In place of calculations or measurements, all entries below give a machine-learned model's estimate of what the named method would yield. Some random noise has been added.

When the Ag interstitial at the interface of CaGe (CrB type) on Ge(110) (remark: an idealized interface) is treated with estimated r2SCAN, the interfacial segregation energy is -1.0 eV.
With the estimated r2SCAN functional, the minimum segregation energy (interface minus semiconductor interior, at the most favourable site) for the HfGe2 (C49)/Si(110) heterointerface hosting In occupying one Si site (remark: an idealized interface) works out to about -1.59 eV.
Based on estimated r2SCAN, the dopant segregation energy for Ga substituting for Ge at the plane of contact between HfSi2 and Ge(001) (remark: an idealized interface) is estimated at -0.5 eV.
The dopant segregation energy obtained with estimated r2SCAN for the Mo_i defect at the Ti2AlC (MAX phase)/SiGe(001) interface (remark: an idealized interface) is -3.05 eV.
For the amorphous In0.8Nb0.2O1.7/Si(001) heterointerface hosting Zr at an interstitial site (remark: an idealized interface; a learned potential made the glass), estimated r2SCAN gives the interface segregation energy (lowest-energy interface site minus semiconductor bulk site) as about -4.4 eV.
In this work, the segregation energy for a single Mg atom replacing Si at the interface of Sr on Si(001) (remark: an idealized interface) at the estimated r2SCAN level is -2.7 eV.
For a system consisting of an interstitial Ru atom at an interface site in the NbO/Si(111) stack (remark: an idealized interface), the estimated r2SCAN interfacial segregation energy (energy at the preferred interface site, taking the semiconductor interior as zero) is -0.82 eV.
In estimated r2SCAN, the interfacial segregation energy associated with the Nb interstitial at the interface of CoSi2 on Si(111) (remark: an idealized interface) is about -2.2 eV.
Estimated r2SCAN dopant segregation energy (best interface site relative to the semiconductor interior, negative if the interface is preferred) for the Al_Si substitutional defect placed at the Er (hcp)-on-SiGe(001) interface (remark: an idealized interface): about -0.5 eV.
The predicted segregation energy for substitutional Sn on the Si site at the interface of IrSn2 on Si(110) (remark: an idealized interface), using estimated r2SCAN, is -1.00 eV.
Next is an interstitial Mn atom at an interface site in the AuSn (relaxed from COD 1510301)/Si(110) stack (remark: an idealized interface), where estimated r2SCAN puts the segregation energy per atom (most stable interface position minus a position inside the semiconductor) at -0.9 eV.
The table lists the estimated r2SCAN best-site segregation energy for the Rh (fcc)/Si(111) interface with the Ta_i defect (remark: an idealized interface) as -1.91 eV.
Applied to Te substituting for Si at the PdGa5/Si(110) interface (remark: an idealized interface), estimated r2SCAN gives the segregation energy (best interface site versus semiconductor bulk, negative values favour pile-up) as -2.2 eV.
Note that the estimated r2SCAN segregation energy (negative when the best interface site is more stable than a site inside the semiconductor) for Tl on SiGe(110) with the F_i defect at the interface (remark: an idealized interface) is -1.69 eV.
For the Gd3Si5 (AlB2 type with ordered vacancies)/Ge(110) interface with an interstitial Li atom (remark: an idealized interface), estimated r2SCAN gives the segregation energy per dopant atom as -0.7 eV.
For a system consisting of the Bi_Si substitutional defect at the interface of CaGe2 on Si(111) (remark: an idealized interface), the estimated r2SCAN interface segregation energy (lowest-energy interface site minus semiconductor bulk site) is -1.5 eV.
For an interface between YSn3 and SiGe(001) containing the Ti interstitial (remark: an idealized interface), estimated r2SCAN gives the interfacial dopant segregation energy as -1.1 eV.
For Bi occupying one Ge site where LaGe meets Ge(110) (remark: an idealized interface), the estimated r2SCAN dopant segregation energy (best interface site relative to the semiconductor interior, negative if the interface is preferred) is -1.8 eV.
